The O_N defect in monoclinic CuN2S2 [C2/m, no. 12] was studied in ML-HSE06 (remark: further charges may be stable), where its transition level ε(+/0) measured down from the CBM equals 1.06 eV. Within ML-r2SCAN with HSE06 band edges, the Al_Ta defect in monoclinic TaGaO4 [P2/c, no. 13] (remark: further charges may be stable) is found to have a transition level ε(+/0) measured down from the CBM of 3.96 eV. Within ML-HSE06, the Sb_Se defect in monoclinic ZrSe3 [P21/m, no. 11] (remark: further charges may be stable) is found to have a transition level ε(+/0) measured down from the CBM of 0.66 eV. Within ML-HSE06, interstitial H in Sb2OS2 [P-1] (remark: further charges may be stable) is found to have a transition level ε(+/0) measured down from the CBM of 0.02 eV. Within ML-r2SCAN with HSE06 band edges, Nb on Mg's site in LaMg2NbN4 [Pmn21] (remark: further charges may be stable) is found to have a transition level ε(+/0) measured down from the CBM of 0.59 eV. Within ML-DD-RSH-CAM, the O_i defect in rhombohedral CeBaO3 [R3m, no. 160] (remark: further charges may be stable) is found to have a transition level ε(+/0) measured down from the CBM of 3.86 eV. Within ML-r2SCAN+rVV10 with HSE06 band edges, Mn on Si's site in SiSe2 [P21/c] (remark: further charges may be stable) is found to have a transition level ε(+/0) measured down from the CBM of 3.04 eV. The O_i defect in rhombohedral GaLaO3 [R-3, no. 148] was studied in ML-r2SCAN with HSE06 band edges (remark: further charges may be stable), where its transition level ε(+/0) measured down from the CBM equals 4.60 eV. Within ML-HSE06, Zn on Ga's site in Ag2GaAlO4 [I-4] (remark: further charges may be stable) is found to have a transition level ε(+/0) measured down from the CBM of 1.88 eV. The H_i defect in tetragonal ZnSr2N2 [I4/mmm, no. 139] was studied in ML-r2SCAN with HSE06 band edges (remark: further charges may be stable), where its transition level ε(+/0) measured down from the CBM equals 0.20 eV. The F_O defect in orthorhombic GaCu2O2N [Cmc21, no. 36] was studied in ML-HSE06 (remark: further charges may be stable), where its transition level ε(+/0) measured down from the CBM equals 0.53 eV. The O_P defect in hexagonal Sr3BO3P [P63/mmc, no. 194] was studied in ML-r2SCAN with HSE06 band edges (remark: further charges may be stable), where its transition level ε(+/0) measured down from the CBM equals 1.19 eV. The S_F defect in monoclinic Y2K5Si4O13F [P21/m, no. 11] was studied in ML-r2SCAN with HSE06 band edges (remark: further charges may be stable), where its transition level ε(+/0) measured down from the CBM equals 5.67 eV. Within ML-HSE06, the Cl_S defect in monoclinic Th3SiP4S18 [C2/c, no. 15] (remark: further charges may be stable) is found to have a transition level ε(+/0) measured down from the CBM of 1.42 eV. F on O's site in CaMoO4 [I41/a] was studied in ML-HSE06 (remark: further charges may be stable), where its transition level ε(+/0) measured down from the CBM equals 1.49 eV. Within ML-HSE06, the N_i defect in tetragonal Al2BeSiN4 [I-42m, no. 121] (remark: further charges may be stable) is found to have a transition level ε(+/0) measured down from the CBM of 2.58 eV. Within ML-r2SCAN with HSE06 band edges, the P_O defect in monoclinic SrZn2As2O8 [P21/c, no. 14] (remark: further charges may be stable) is found to have a transition level ε(+/0) measured down from the CBM of 1.96 eV. Within ML-r2SCAN+rVV10 with HSE06 band edges, the Br_S defect in monoclinic NbS3 [P21/c, no. 14] (remark: further charges may be stable) is found to have a transition level ε(+/0) measured down from the CBM of 0.72 eV. Within ML-r2SCAN with HSE06 band edges, Gd on Sr's site in Sr2GaGeN [P21/m] (remark: further charges may be stable; 4f levels left out) is found to have a transition level ε(+/0) measured down from the CBM of 0.02 eV. Within ML-HSE06, Br on Te's site in As2Te3 [C2/m] (remark: further charges may be stable) is found to have a transition level ε(+/0) measured down from the CBM of 0.06 eV. Within ML-r2SCAN with HSE06 band edges, the Sc_Zn defect in wurtzite-kesterite ZnAg2SiS4 (remark: further charges may be stable) is found to have a transition level ε(+/0) measured down from the CBM of 0.31 eV. Within ML-r2SCAN+rVV10 with HSE06 band edges, the Ta_Zn defect in orthorhombic MnZn3S4 [Pmn21, no. 31] (remark: further charges may be stable) is found to have a transition level ε(+/0) measured down from the CBM of 1.00 eV. Within ML-HSE06, the H_i defect in tetragonal Ti15Ca8GeO40 [I-42m, no. 121] (remark: further charges may be stable) is found to have a transition level ε(+/0) measured down from the CBM of 0.68 eV. Within ML-HSE06, the Si_Mg defect in orthorhombic MgSiAsP [I212121, no. 24] (remark: further charges may be stable) is found to have a transition level ε(+/0) measured down from the CBM of 0.38 eV. Within ML-DD-RSH-CAM, the Li_Sr defect in orthorhombic AgLaSrSe2S [Cmcm, no. 63] (remark: further charges may be stable) is found to have a transition level ε(+/0) measured down from the CBM of 2.20 eV. Within ML-HSE06, the Ti_Sc defect in monoclinic ScY5N6 [C2/m, no. 12] (remark: further charges may be stable) is found to have a transition level ε(+/0) measured down from the CBM of 0.00 eV. The v_Ti defect in orthorhombic TiCaO3 [C2221, no. 20] was studied in ML-HSE06 (remark: further charges may be stable), where its transition level ε(+/0) measured down from the CBM equals 2.66 eV. The Mo_Sc defect in monoclinic Mo4ScCs5O16 [C2/c, no. 15] was studied in ML-r2SCAN with HSE06 band edges (remark: further charges may be stable), where its transition level ε(+/0) measured down from the CBM equals 2.23 eV. The W_Ta defect in orthorhombic TaCu2RbSe4 [Ama2, no. 40] was studied in ML-r2SCAN+rVV10 with HSE06 band edges (remark: further charges may be stable), where its transition level ε(+/0) measured down from the CBM equals 1.17 eV. Ni on Li's site in Li4ScPu3Se8 [R-3m] was studied in ML-HSE06 (remark: further charges may be stable), where its transition level ε(+/0) measured down from the CBM equals 0.90 eV. The v_S defect in orthorhombic CuBaSF [Cmme, no. 67] was studied in ML-DD-RSH-CAM (remark: further charges may be stable), where its transition level ε(+/0) measured down from the CBM equals 2.46 eV. Within ML-HSE06, the Mo_Sc defect in monoclinic Mo4ScRb5O16 [C2/c, no. 15] (remark: further charges may be stable) is found to have a transition level ε(+/0) measured down from the CBM of 2.18 eV.